Machine-learning estimates, not calculations

| Formula | Functional | Remark | Work of separation (WoS) [J/m²] |
|---|---|---|---|
| HoHg(110)/Nb₃B₄(001) | ML-predicted r2SCAN+rVV10 | - | 3.12 |
| LiGa(110)/HfN(100) | ML-predicted r2SCAN+rVV10 | - | 1.6 |
| BaGeO₃(001)/SrAgP(10-14) | ML-predicted r2SCAN+rVV10 | - | 0.7 |
| tetragonal MoO₂(001)/Sc₃InN(100) | ML-predicted r2SCAN+rVV10 | - | 3.09 |
| Zr₅Al₃C(10-10)/Hf₅Ge₃(10-10) | ML-predicted r2SCAN+rVV10 | - | 4.23 |
| ZrMo₂(111)/NbRh₃(100) | ML-predicted r2SCAN+rVV10 | - | 5.35 |
| TaN(10-10) (P-6m2)/AuSn₄(010) | ML-predicted r2SCAN+rVV10 | - | 0.9 |
| WB(112)/WC(10-10) | ML-predicted r2SCAN+rVV10 | - | 4.08 |
| NiMnSb(111)/CrSBr(001) | ML-predicted r2SCAN+rVV10 | this method failed a lab check: work of separation | 0.61 |
| PdAs₂(110)/CoPt(100) | ML-predicted r2SCAN+rVV10 | - | 2.82 |
| Mo₃B₂(110)/TaNi₂(112) | ML-predicted r2SCAN+rVV10 | - | 5.63 |
| BaMoO₃(110)/Ti₈Se₃(001) | ML-predicted r2SCAN+rVV10 | - | 2.52 |